Neural-network predictions for known or invented materials.

MgScInS4 in P2/m / ML-r2SCAN / bulk modulus 61 GPa
RaNi₃V₂O₈(OH)₂ in R-3m, No. 166 / ML-r2SCAN+U / bulk modulus 94 GPa
CoRuBi in F-43m, No. 216 / ML-r2SCAN+rVV10 / bulk modulus 142 GPa
Na₂Ga₇Ge in P-4m2, No. 115 / ML-r2SCAN / bulk modulus 52 GPa
CuTi2SbO6 in Cm / ML-r2SCAN+U+rVV10 / bulk modulus 69 GPa
ZnNiP2O7 in Aem2 / ML-r2SCAN+U+rVV10 / bulk modulus 112 GPa
Mg₇Ta₃O₁₂ in C2, No. 5 / ML-r2SCAN / bulk modulus 162 GPa
Ti₄AgAl₃ in I4/mmm, No. 139 / ML-r2SCAN / bulk modulus 118 GPa
ZrGe₄Ga₃ in P4/mmm, No. 123 / ML-r2SCAN / bulk modulus 81 GPa
Sr₃Ca₃La₆CdInRh₃ in P4/mmm, No. 123 / ML-r2SCAN / bulk modulus 33 GPa
La₃Ag₅Zn₆ in Immm, No. 71 / ML-r2SCAN / bulk modulus 74 GPa
Ta₂₁Zn₇Ga₂₄Sn₃Hg in R-3m, No. 166 / ML-r2SCAN / bulk modulus 147 GPa
Cs₂USe₃ in C2/m, No. 12 / ML-r2SCAN+rVV10 / bulk modulus 28 GPa
HfTiNb₂C₄ in P2/m, No. 10 / ML-r2SCAN / bulk modulus 286 GPa
Y₄PbSb₂ in I-42d, No. 122 / ML-r2SCAN+rVV10 / bulk modulus 65 GPa
CsCdScTe3 in Cmcm / ML-r2SCAN+rVV10 / bulk modulus 24 GPa
CaPtCuZn₄ in Cmmm, No. 65 / ML-r2SCAN / bulk modulus 91 GPa
Sr₈Rh₂Pd in P-1, No. 2 / ML-r2SCAN / bulk modulus 20 GPa
Zn₁₀Ga₄Cu₂NiHg₆ in Pnma, No. 62 / ML-r2SCAN / bulk modulus 75 GPa
CePd₂Si in Pnma, No. 62 / ML-PBEsol / bulk modulus 126 GPa
RaCdGeSe4 in Ama2 / ML-r2SCAN+rVV10 / bulk modulus 31 GPa
ZrCr₂Co₃Ni₆Se₂₂ in C2/m, No. 12 / ML-r2SCAN / bulk modulus 49 GPa
Be3Si3TeO10 in R-3m / ML-r2SCAN / bulk modulus 127 GPa
Sr7ZnIr16O48 in P31m / ML-r2SCAN / bulk modulus 88 GPa
Ag4MnI5 in P-1 / ML-r2SCAN+rVV10 / bulk modulus 22 GPa
Ba₂CaMgAs₂F₂ in C2/c, No. 15 / ML-r2SCAN / bulk modulus 45 GPa
SrNi₄GeAs₃P in P-1, No. 2 / ML-r2SCAN+rVV10 / bulk modulus 98 GPa
Rb2V(H2P2O7)2·2H2O in P-1 / ML-r2SCAN / bulk modulus 25 GPa
Hg2UO4 in P-1 / ML-r2SCAN+U+rVV10 / bulk modulus 55 GPa
PaMn₃Te₂O₁₁ in Cmmm, No. 65 / ML-r2SCAN+U / bulk modulus 142 GPa
HgPt₃₅S₃₆ in Pbam, No. 55 / ML-r2SCAN+rVV10 / bulk modulus 146 GPa
Nb₂NiAl₃ in P6₃/mmc, No. 194 / ML-r2SCAN / bulk modulus 171 GPa